Rough figures, taken from calculations and perturbed at random

{"formula": "zinc-blende GaP", "case": "interstitially diffusing K carrying total charge +1", "xc": "approximate HSE06", "long-range migration barrier (in all three dimensions) [eV]": 1.05}
{"formula": "BAs", "case": "Fe on B moving with a neighbouring V_B in the -3 charge state, zinc-blende, unpaired electrons: 1", "xc": "approximate HSE06", "remark": "If the spin changes on the way, to 3 unpaired electrons, the barrier in r2SCAN could be as low as 2.51 eV; In HSE06 the form with 3 unpaired electrons is 0.38 eV lower, and its own barrier is 2.86 eV; In r2SCAN, in the smaller cell, this record's own spin lies at only 2.30 eV at the highest saddle of the path with 3 unpaired electrons", "long-range migration barrier (in all three dimensions) [eV]": 3.08}
{"formula": "GeO2", "sg": "P42/mnm", "case": "interstitially diffusing Pd [+2], rutile", "xc": "approximate r2SCAN", "activation energy for migration (along [0 0 1]) [eV]": 1.46}
{"formula": "fcc Ni", "case": "Pt(Ni) diffusing via V(Ni)", "xc": "approximate r2SCAN", "energy barrier for diffusion (excluding formation) (in all three dimensions) [eV]": 1.44}